ML estimates for known or invented materials (not simulated directly)

With ML-r2SCAN with HSE06 band edges, we obtain for Mg on Al's site in AlAs in F-43m (remark: further charges may be stable) an E(0/+) - E_VBM of 0.0 eV.

With ML-DFT (r2SCAN), we obtain for BiO6Sr2Ta in R-3 an electron effective mass m* of 0.7 m₀.

With ML-r2SCAN+rVV10, we obtain for monolayer antimonene on Tl(10-10) a W_ad (unrelaxed) of 0.4 J/m².

With ML-DFT (r2SCAN), we obtain for a Zr3Al gate on amorphous HfO2 (remark: a learned potential made the glass; this method failed a lab check) a Φ_m,eff of 3.5 eV.

Calculations on YSe on GaAs(001) with ML-DFT (r2SCAN) yield an interfacial energy of -0.1 J/m².

With ML-DFT (r2SCAN), we obtain for a largely disordered SiV gate on amorphous HfO2, with 4.5 O/nm² at the interface (remark: a learned potential made the glass) a W_sep (unrelaxed) of 2.8 J/m².

With ML-DFT (r2SCAN), we obtain for the RhSn/GaSb(100) interface an interfacial energy of 0.6 J/m².

Calculations on melt-quenched amorphous cobalt-carbon-hydrogen (14 at.% Co, 46 at.% C and 40 at.% H, mass density 2.395 g cm⁻³) with ML-r2SCAN+rVV10 (remark: a learned potential made the glass) yield a formation energy of 0.3 eV atom⁻¹.

With ML-HSE06 on a learned potential's paths, we obtain for migration of the K vacancy in KP2 in P43212 (ion charge: 2, path: the easiest) a diffusion energy barrier of 0.4 eV.

With ML-DFT (r2SCAN), we obtain for HfPt on amorphous Al2O3 with 7 O/nm² between them (remark: a learned potential made the glass) a W_sep (unrelaxed) of 3.5 J/m².

With ML-r2SCAN with HSE06's shift, we obtain for melt-quenched amorphous Ba-Zn-W-Ga-O (cation ratio Ba:Zn:W:Ga = 45:35:10:10) (remark: a learned potential made the glass; this method failed a lab check) an estimated Tauc gap of 3.9 eV.

With ML-DFT (r2SCAN), we obtain for the Al2FeIn2NO6(10-12) surface in P63mc an ionisation energy of 5.2 eV.

With ML-hybrid DFT (HSE06), we obtain for melt-quenched amorphous Si30.2Sc3.6Ta1.8O52.8N11.6 (remark: a learned potential made the glass) an estimated bandgap energy with band tails included of 4.4 eV.

Calculations on Fm-3m KI(110) on Pnma Sr3SiO(100) with ML-r2SCAN+rVV10 (remark: this method failed a lab check) yield a work of separation W_sep of 0.5 J/m².

Calculations on Va_{La} in CuLa3S7Si in P63 (growth conditions most conducive to defect formation) with ML-r2SCAN with HSE06 band edges (remark: further charges may be stable) yield a formation energy with the Fermi level at midgap of 1.5 eV.

Calculations on the LaLi2N4Tc(230) surface in Pmn21 (from the bulk band edges) with ML-DFT (r2SCAN) yield an ionisation energy of 4.2 eV.